Neural-network predictions for real and hypothetical materials (not simulated directly)

ML-r2SCAN+rVV10 with HSE06 band edges run on ML PdS2/Sn (100) (remark: this method failed a lab check) finished: barrier height Φ_Bn = 0.48 eV
ML-r2SCAN+rVV10 run on Ga (010)/Ti-ended Ti2SnC (0001) interface (remark: this method failed a lab check) finished: W_sep = 3.69 J/m^2
ML-r2SCAN+rVV10 run on Nb3Te2Se4 (P1, no. 1) finished: E_form = -0.82 eV atom⁻¹
ML-r2SCAN+rVV10 run on Sr4HfTe3Br24 (C222_1, no. 20) finished: shear modulus μ = 6.6 GPa
ML-r2SCAN meta-GGA run on Ca5LaNb2In4Ni2 (Pmm2, no. 25) finished: predicted band gap = 0.00 eV
ML-r2SCAN+D3 run on amorphous Si-S-Te-Ge (40 at.% S, 10 at.% Te and 5 at.% Ge, balance Si) (remark: a learned potential made the glass) finished: formation energy E_f = -0.29 eV atom⁻¹
ML-HSE06 with spin–orbit coupling run on junction between Ge0.875Si0.125 and Ge0.3125Si0.6875, (001) orientation, at the in-plane lattice constant of Ge (remark: this method failed a lab check) finished: CBO (Si0.6875Ge0.3125 − Si0.125Ge0.875) = -0.54 eV
ML-r2SCAN+rVV10 with HSE06 band edges run on Pb (001)/BaO-ended BaSnO3 (001) interface finished: barrier height Φ_Bn = -0.16 eV
ML-r2SCAN+rVV10 run on MgPdIn3 intermetallic (P2_1/c, no. 14), (011) face finished: E_vac − E_F = 4.06 eV
ML-r2SCAN meta-GGA run on Y2PSe (R-3m, no. 166) finished: plasma frequency = 4.69 eV
ML-r2SCAN+rVV10 run on Ba3SnO (100) (Pm-3m)/LaMg2 (100) (Fd-3m) junction (remark: this method failed a lab check) finished: W_sep = 1.35 J/m^2
an ML model of the study of a defect (r2SCAN+rVV10, against HSE06's band edges) run on As4S4 (P2_1/c, no. 14), tellurium incorporated on the sulfur sublattice (remark: further charges may be stable) finished: E_form (mid-gap Fermi level, growth conditions favoring the defect) = 0.19 eV